ML estimates for known or invented materials:

ML-r2SCAN meta-GGA predicts that the orthorhombic intermetallic Li$_{2}$Ir(021) surface (Cmcm) has an electron work function of 2.75 eV.
ML-r2SCAN meta-GGA predicts that the tetragonal GeThN$_{2}$(101) surface (P4/mmm) has an electron work function of 3.59 eV.